A neutral vacant iridium site (VIr) in tetragonal Ir$_3$PtP$_2$ in I4$_1$md (Ir-rich growth conditions) was studied in ML-r2SCAN, where its formation energy equals 0.8 eV. A neutral vacant bismuth site (VBi) in rhombohedral Ba$_2$Sr$_2$AuBi$_2$ in R$\bar{3}$m (Bi-rich growth conditions) was studied in ML-r2SCAN+rVV10, where its formation energy equals 3.0 eV. A neutral vacant oxygen site (VO) in trigonal YZrSbO$_6$ in P312 (O-rich growth conditions) was studied in ML-HSE06, where its formation energy equals 4.0 eV. Within ML-r2SCAN, a neutral vacant nitrogen site (VN) in trigonal HgScHf$_2$N$_2$ in P$\bar{3}$m1 (N-rich growth conditions) is found to have a formation energy of 4.5 eV.